Surrogate-model predictions

* gold(100)/tetragonal hafnium oxide (100) interface: surrogate r²SCAN+rVV10 (remark: this method failed a lab check: work of separation) work of separation 1 J/m²
* hexagonal boron nitride (0001)/sodium bromide (100) interface: surrogate r²SCAN+rVV10 work of separation 0.3 J/m²
* AuZn(100)/nickel subsulfide (10-11) interface: surrogate r²SCAN+rVV10 work of separation 1.8 J/m²
* Pm-3m HoMg(110) on Pm-3m FeRh(110): surrogate r²SCAN+rVV10 work of separation 3.1 J/m²
* Cmcm TaB(111) on P63/mmc Ta3AlC2(0001): surrogate r²SCAN+rVV10 work of separation 5.6 J/m²
* Pa-3 CuS2(100) on I4/mmm Cs2HgO2(101): surrogate r²SCAN+rVV10 (remark: this method failed a lab check: work of separation) work of separation 0.3 J/m²
* ScPd3(100)/AuZn(111) interface: surrogate r²SCAN+rVV10 work of separation 3 J/m²
* niobium diantimonide (001)/Ti3O(0001) interface: surrogate r²SCAN+rVV10 work of separation 3.8 J/m²
* Pm-3m NbIr3(100) on Pm-3m FeCo(110): surrogate r²SCAN+rVV10 work of separation 5.1 J/m²
* magnesium fluoride (110)/lead fluoride (110) interface: surrogate r²SCAN+rVV10 work of separation 0.5 J/m²
* arsenic(0001)/praseodymium hexaboride (111) interface: surrogate r²SCAN+rVV10 work of separation 0.6 J/m²
* Pm-3m CsAu(110) on F-43m BeS(110): surrogate r²SCAN+rVV10 work of separation 0.5 J/m²
* Lu2WO6(100)/cadmium diphosphide (110) interface: surrogate r²SCAN+rVV10 work of separation 0.9 J/m²
* HgCdO2(11-1)/beryllium silicon nitride (010) interface: surrogate r²SCAN+rVV10 work of separation 2.1 J/m²
* magnesium silicon arsenide (001)/KGa3(112) interface: surrogate r²SCAN+rVV10 work of separation 1.4 J/m²
* Ti2AlN(0001)/zinc diarsenide (100) interface: surrogate r²SCAN+rVV10 (remark: this method failed a lab check: work of separation) work of separation 2.4 J/m²